Task: estimate the ML-r2SCAN+rVV10 result for PTeO₃ (P6₃mc, No. 186) (remark: without LO-TO splitting).
Answer: highest zone-center phonon frequency 1157 cm-1

Task: estimate the ML-r2SCAN+rVV10 result for C₁₄H₄₀N₆O₁₆ (P-1, No. 2) (remark: without LO-TO splitting).
Answer: highest zone-center phonon frequency 3703 cm-1

Task: estimate the ML-r²SCAN result for CsTaO3 (Pbcm) (remark: without LO-TO splitting).
Answer: highest zone-center phonon frequency 942 cm-1

Task: estimate the ML-r²SCAN result for La3AsBaS7 (P63) (remark: without LO-TO splitting).
Answer: highest zone-center phonon frequency 373 cm-1

Task: estimate the ML-r²SCAN result for Cu₂C (copper carbide) (I4/mcm, No. 140) (remark: without LO-TO splitting).
Answer: highest zone-center phonon frequency 887 cm-1

Q: What does ML-r2SCANh give for BaCa2Te3 (P-3m1) (remark: without LO-TO splitting)?
A: The highest zone-center phonon frequency is 211 cm-1.

Q: What does ML-r²SCAN give for Ca₂CuF₈ (calcium copper fluoride) (C2/m, No. 12) (remark: without LO-TO splitting)?
A: The highest zone-center phonon frequency is 629 cm-1.

Q: What does ML-r2SCAN+rVV10 give for Na₃DyBr₆ (sodium dysprosium bromide) (P2₁/c, No. 14) (remark: without LO-TO splitting)?
A: The highest zone-center phonon frequency is 205 cm-1.

Q: What does ML-r2SCAN+rVV10 give for Cd₂Be₂P₂O (I4/mmm, No. 139) (remark: without LO-TO splitting)?
A: The highest zone-center phonon frequency is 679 cm-1.

Task: estimate the ML-r²SCAN result for Ba₃Bi₂O₆ (barium bismuth oxide) (I4/mmm, No. 139) (remark: without LO-TO splitting).
Answer: highest zone-center phonon frequency 532 cm-1

Task: estimate the ML-r2SCANh result for beryllium diphosphide (Pna2₁, No. 33) (remark: without LO-TO splitting).
Answer: highest zone-center phonon frequency 637 cm-1

Q: What does ML-r²SCAN give for intermetallic Ag₂Ga₃ (P4/m, No. 83) (remark: without LO-TO splitting)?
A: The highest zone-center phonon frequency is 196 cm-1.